# Output of a DFT surrogate for known or invented materials

* Pb0.5Ca0.5HfO3–Na0.5K0.5NbO3 heterointerface grown on SrHf0.25Ge0.75O3(001): an ML model of a dielectric-dependent hybrid + spin-orbit coupling (remark: this method failed a lab check) valence band offset Ev(first layer) − Ev(second layer) 1.16 eV
* SrSnO3–AgTaO3 heterointerface grown on NdGaO3(001): an ML model of a dielectric-dependent hybrid + spin-orbit coupling (remark: this method failed a lab check) valence band offset Ev(first layer) − Ev(second layer) -1.35 eV
* Ba0.5Sr0.5HfO3/LaGa0.25Sc0.75O3 on KNbO3(001): an ML model of a dielectric-dependent hybrid + spin-orbit coupling (remark: this method failed a lab check) valence band offset Ev(first layer) − Ev(second layer) -0.49 eV
* PbSnO3–KNb0.25Ta0.75O3 heterointerface grown on NdGaO3(001): an ML model of a dielectric-dependent hybrid + spin-orbit coupling (remark: this method failed a lab check) valence band offset Ev(first layer) − Ev(second layer) 0.77 eV